Estimates for ideal, clean interfaces

## HfN (100) [Fm-3m] on a Ti3Al (10-10) [P63/mmc] substrate
ML-estimated r2SCAN+rVV10 results
ideal work of separation: 3.1 J/m²

## LaMg3 (111) [Fm-3m] on a ZrGe2 (010) [Cmcm] substrate
ML-estimated r2SCAN+rVV10 results
ideal work of separation: 2.6 J/m²

## NiTe2 (0001) [P-3m1] on an Ag2O (110) [Pn-3m] substrate
ML-estimated r2SCAN+rVV10 results
remark: this method failed a lab check: work of separation
ideal work of separation: 1 J/m²

## Zn2SnO4 (100) [Imma] [spinel (110)] on a CdSe (110) [F-43m] substrate
ML-estimated r2SCAN+rVV10 results
ideal work of separation: 1 J/m²

## MgTi2O5 (001) [Cmcm] on a LiF (100) [Fm-3m] substrate
ML-estimated r2SCAN+rVV10 results
ideal work of separation: 0.5 J/m²

## NiGe (111) (MnP structure)/Al3Sc (111) interface
ML-estimated r2SCAN+rVV10 results
remark: this method has passed no lab check, and failed one on pairs that react
ideal work of separation: 2.4 J/m²

## TiGa3 (001) [I4/mmm] on a BeSe (100) [F-43m] substrate
ML-estimated r2SCAN+rVV10 results
remark: this method failed a lab check: work of separation
ideal work of separation: 1.9 J/m²

## NbTe4 (100) [P4/mcc] on a NaBr (100) [Fm-3m] substrate
ML-estimated r2SCAN+rVV10 results
remark: this method failed a lab check: work of separation
ideal work of separation: 0.2 J/m²